ML estimates for real and hypothetical materials

1. Ge2IrZn (Cmcm), one iridium and one germanium atom with their lattice sites swapped, charge: 0: ML-DFT-r2SCAN energy to exchange two nearby atoms 1.64 eV
2. Ag6F12InRu (P21/c), one fluorine and one silver atom with their lattice sites swapped, charge: 0: ML-DFT-r2SCAN energy to exchange two nearby atoms 0.86 eV
3. CuMg4Rh (I422), one copper and one magnesium atom with their lattice sites swapped, charge: 0: ML-DFT-r2SCAN energy to exchange two nearby atoms 0.92 eV
4. CdN2Si (I-42d), one cadmium and one silicon atom with their lattice sites swapped, charge: 0: ML-DFT-r2SCAN energy to exchange two nearby atoms 5.63 eV
5. Bi2CaO8Ru (P2/m), one bismuth and one calcium atom with their lattice sites swapped, charge: 0: ML-DFT-r2SCAN energy to exchange two nearby atoms 0.28 eV
6. SSn2Te (R3m), one sulfur and one tellurium atom with their lattice sites swapped, charge: 0: ML-r2SCAN+rVV10 energy to exchange two nearby atoms -0.11 eV
7. C2Sc3 (Fddd), one scandium and one carbon atom with their lattice sites swapped, charge: 0: ML-DFT-r2SCAN energy to exchange two nearby atoms 7.77 eV
8. Ba2BiFeS5 (Pnma), one barium and one bismuth atom with their lattice sites swapped, charge: 0: ML-r2SCAN+rVV10 energy to exchange two nearby atoms 1.41 eV
9. RhAl2 (Fm-3m), Al and Rh on each other's sites, charge: 0: ML-DFT-r2SCAN energy to exchange two nearby atoms 2.26 eV
10. Mg2IrTcO6 (P21/c), Mg and O on each other's sites, charge: 0: ML-DFT-r2SCAN energy to exchange two nearby atoms 6.65 eV
11. strontium-intercalated graphite (C6Sr), one strontium and one carbon atom with their lattice sites swapped, charge: 0: ML-DFT-r2SCAN energy to exchange two nearby atoms 8.25 eV
12. Co2GaB (P422), B and Co on each other's sites, charge: 0: ML-DFT-r2SCAN energy to exchange two nearby atoms 3.22 eV
13. IrLiO6Pt3 (C2/c), one lithium and one platinum atom with their lattice sites swapped, charge: 0: ML-DFT-r2SCAN energy to exchange two nearby atoms 0.80 eV
14. Hf3O8Si (P-43m), one silicon and one hafnium atom with their lattice sites swapped, charge: 0: ML-DFT-r2SCAN energy to exchange two nearby atoms 4.08 eV
15. As3DyNi4 (P4/mmm), one arsenic and one dysprosium atom with their lattice sites swapped, charge: 0: ML-DFT-r2SCAN energy to exchange two nearby atoms 3.55 eV
16. Na2LiPaS4 (P2/m), Pa and Na on each other's sites, charge: 0: ML-r2SCAN+rVV10 energy to exchange two nearby atoms 1.49 eV